amorphous Hf54H22C24 at 2.402 g/cm³ / ML-r²SCAN+rVV10 (remark: a learned potential made the glass) / Young's modulus: 168 GPa
Zr2IrSnO8(10-1) (P2) / ML-r2SCAN / surface energy: 1.47 J/m2
Bi3Te (Cmcm), (023) surface / ML-r2SCAN / surface energy: 0.22 J/m2
NaKGeF6 (P312) / ML-r2SCAN / hole mass: 40 m_e
amorphous Si46Sr34B20 oxynitride with 36% N / ML-r2SCAN (remark: a learned potential made the glass) / static dielectric constant: 8.9
Ca6VZnO8 (P21) / ML-HSE06 / electronic permittivity: 3.63
In0.0625Al0.9375As/Al0.1875Ga0.8125As0.375P0.625 on a (110) GaAs substrate / ML-HSE06 + SOC (remark: this method failed a lab check) / hole barrier from the first layer into the second: -0.18 eV
trigonal calcium metaantimonate (10-12)/orthorhombic scandium(III) sulfide (111) heterostructure / ML-r²SCAN+rVV10 with HSE06 band edges / valence offset (film less substrate): -2.62 eV
Lu2OF4 (P42/m), (100) surface, from the bulk band edges / ML-HSE06 / ionization potential: 8.27 eV
SmTi2TlS8 (P41212), interstitial H atom (H(i)) / ML-r²SCAN with HSE06 band edges (remark: further charges may be stable; 4f levels left out) / transition level above valence band (+1/0): 1.12 eV
Mg2HgCdS4 (Pmm2), S vacancy (V(S)) / ML-HSE06 (remark: further charges may be stable) / transition level above valence band (+1/0): 1.31 eV
Rb2Cr3PoTeOs3O18 (P3) / ML-r2SCAN / formation energy: -1.60 eV/atom
TcB3O8 (Pna21) / ML-r2SCAN / electron effective mass: 15.3 m_e
Al17O21N3 (P1), Cl atom occupying an O lattice site (Cl(O)) / ML-HSE06 (remark: further charges may be stable) / transition level above valence band (0/-1): 5.54 eV
β-Al1.5In0.5O3/β-AlIn0.25Ga0.75O3 on β-Al0.5Ga1.5O3(010) / an ML model of a dielectric-dependent hybrid + SOC (remark: this method failed a lab check) / hole barrier from the first layer into the second: -0.15 eV
Dy2Sb6As7Rh6 (P-3) / ML-PBEsol / formation energy: -0.66 eV/atom